At the ML-r2SCAN+rVV10 level, a-Ti0.47La0.27Mg0.26O0.977N0.419 (remark: a learned potential made the glass) shows a Young's modulus of 111 GPa.